Estimates, from a fitted model

# ML-estimated band gap E_g [eV]; ML-estimated melting point [kelvin]; ML-estimated room-temperature thermal conductivity [W/(m K)]; ML-estimated volume per atom [Å^3]
Zr0.85Hf0.15S2 | 1.74 1611 5.2 22.6
Pd0.04Pt0.96I4 | 0.66 625 1.02 34.7
Eu0.94Sr0.06Zn2As2 | 1.09 1484 2.86 22.3
Pr2GeS5 | 2.38 1573 1.36 22.8
Ba3Ag2Ge2Se8 | 1.90 1225 0.486 27.9
Cs2KLaBr6 | 5.32 1014 0.53 41.7
Sr3Al2P4 | 1.98 1730 2.39 24.9
CsZr1.1W0.9O6 | 3.60 1803 1.86 16.08
Mg2In2Te3O2 | 1.65 1253 1.75 23.8
Rb3Mn2Cu3Br13 | 1.64 652 0.75 30.1
AgHg0.4Ba0.6PS4 | 2.69 1031 0.468 23.2
GaN0.99Sb0.01 | 2.99 2241 85 11.60
Cs2Na0.99Li0.01SbCl6 | 3.21 799 0.429 31.5
Sb1.99Ni0.01S3 | 1.69 823 1.21 24.4
Pr2Ge2S2O5 | 3.55 1510 2.17 16.76
NiC2S1.84I0.16N2 | 2.41 744 4.73 16.87